Q: What does ML-r2SCAN+rVV10 give for tetragonal C2H10Br2P2Pt [P4/mnc, tetragonal]?
A: The predicted E_g (direct) is 1.74 eV.

Task: estimate the ML-r2SCAN+rVV10 result for N16H12O [P-1].
Answer: predicted slope of E_g versus the natural logarithm of volume 0.76 eV

Task: estimate the ML-r2SCAN, against HSE06's band edges result for Pb on La's site in LaNaBr2Cl2 [Cmmm].
Answer: depth ΔE of the deepest defect level from the closer of E_c and E_v 1.63 eV

Task: estimate the ML-r²SCAN result for Ba2Mg4Al2BiIrO14 [Cmmm].
Answer: energy offset ΔE to the next same-spin valence band 0.020 eV

Task: estimate the ML-r2SCANh result for orthorhombic Ba4Sr4ZrTe8Pt7O48 [C222, orthorhombic].
Answer: magnetization M 0.000 μB per atom

Q: What does ML-r2SCAN+rVV10 give for tetragonal Li3Zn6In3Se8S4 [I-4, tetragonal]?
A: The E-modulus is 59 GPa.

Task: estimate the ML-r2SCAN with spin–orbit coupling result for tetragonal Sm4Ag5N5O13 [I-42d, tetragonal] (remark: 4f levels left out).
Answer: r2SCAN band gap with spin-orbit coupling 1.24 eV

Q: What does ML-r²SCAN give for ScPd2Zn [I4/mmm]?
A: The E_coh per atom is 4.25 eV atom⁻¹.

Task: estimate the ML-r²SCAN result for hexagonal Hf6Ti5C10 [P-6m2, hexagonal].
Answer: calculated density 9.4 g/cc

Task: estimate the ML-r2SCAN+rVV10 result for P4/nmm PbClF(001) on Fm-3m Co(111).
Answer: shortest nearest-neighbor distance across the interface 2.40 Å

Q: What does ML-r²SCAN give for orthorhombic Cs2Sr2Bi7Mo3AsO24 [Pnma, orthorhombic]?
A: The predicted slope of E_g versus the natural logarithm of volume is 2.66 eV.

Q: What does ML-r2SCAN+rVV10 shifted to the HSE06 gap give for orthorhombic BCl2 [Pnna, orthorhombic]?
A: The Δn(λ → ∞) is 0.119.

Q: What does ML-r2SCAN+rVV10 give for Tl2PtICl3 [Amm2]?
A: The calculated density is 6.38 g/cc.

Q: What does ML-r²SCAN give for Ga2PbO4 [Ama2]?
A: The predicted energy gap including spin-orbit interaction is 3.84 eV.

Task: estimate the ML-HSE result for tetragonal Eu4H9 [I4/mmm, tetragonal].
Answer: μ_0M_s 1.768 T

Task: estimate the ML-r2SCAN+rVV10 result for hexagonal La3PtOs [P6_3/mmc, hexagonal].
Answer: spin polarization at the Fermi level -1 %